Estimates from a network trained on simulations.

Within ML-r2SCAN+rVV10, a neutral La vacancy in La6ZnSb2 [P-62m] (La-rich) is found to have an E_form of 1.57 eV. A neutral Gd vacancy in Gd3YSi2O10 [P21/c] (Gd-rich) was studied in ML-r2SCAN, where its E_form equals 14.06 eV. A neutral O vacancy in ScNiO3 [Pnma] (O-rich) was studied in ML-r2SCAN, where its E_form equals 1.98 eV. Within ML-r2SCAN+rVV10, a neutral silver vacancy (V_{Ag}) in TlAgZn2S4 (thallium silver zinc sulfide) [Pmn21, No. 31] (Ag-rich) is found to have an E_form of 1.29 eV.